Machine-learning estimates for real and hypothetical materials:

Mg₇Al₃ (space group No. 71) by ML-DFT-PBEsol → cell volume per atom 20.2 Å3/atom
Ca₂Rh₃Ag (space group No. 65) by ML-DFT-r2SCAN → cell volume per atom 18.4 Å3/atom
Zn₃Al₂N₄ (space group No. 15) by ML-r2SCANh → cell volume per atom 10.8 Å3/atom
PtAu₄Cd₅ (space group No. 87) by ML-DFT-r2SCAN → cell volume per atom 18.4 Å3/atom
Ba₃P₃N₇ (space group No. 13) by ML-DFT-r2SCAN → cell volume per atom 15.0 Å3/atom
InTePdSe₂ (space group No. 164) by ML-vdW-DF3-opt2 → cell volume per atom 24.2 Å3/atom
Ni₅PtZn₂ (space group No. 65) by ML-DFT-r2SCAN → cell volume per atom 11.8 Å3/atom
CaScTa₂ (space group No. 123) by ML-DFT-r2SCAN → cell volume per atom 24.1 Å3/atom